- Sc2TiAlC in P4/mmm: ML-r2SCAN shear modulus μ 101 GPa
- orthorhombic HgMg2Te3 in Imm2, no. 44: ML-r2SCAN and r2SCAN+rVV10 electronic dielectric constant 6.6
- orthorhombic DyAsTe in Pnma, no. 62, paired Dy-on-Te and Te-on-Dy antisites, charge: 0: ML-r2SCAN+rVV10 energy required to interchange two atoms on nearby lattice sites 5.1 eV
- NaTaO3/LaScxIn1−xO3 (x = 0.5) heterojunction, pseudomorphic on Sr0.5Pb0.5SnO3(001): an ML model of a dielectric-dependent hybrid + spin-orbit coupling (remark: this method failed a lab check) VBM of the first layer relative to the second layer 0.0 eV
- pyrite CuS2(110) on top of monoclinic BiO2(111): ML-r2SCAN+rVV10 (remark: this method failed a lab check) interfacial work of separation 1.2 J/m2
- monoclinic P3Pd21W2 in C2/m, no. 12, (30-1) surface: ML-r2SCAN workfunction 4.9 eV
- monoclinic ordered Mn2Se2.5S0.5 in C2/m, no. 12, (13-1) surface: ML-r2SCAN E_surf 0.4 J/m2
- tetragonal ordered CaGe0.5Si0.5N2 in I-4, no. 82, C(N): ML-DD-RSH-CAM (remark: further charges may be stable) transition level ε(0/-) measured from the VBM 2.3 eV